Surrogate-model predictions

Crystal	System	Theory	Remark	Result
alpha-Al2O3	Ni_i-Si_Al associate	surrogate hybrid DFT (HSE06)	shallow levels aren't counted	transition level below conduction band (-1/-3) 0.48 eV
Si-I	Cl_i-O_Si associate	ML-hybrid DFT (HSE06)	shallow levels aren't counted	transition level below conduction band (+1/0) 0.48 eV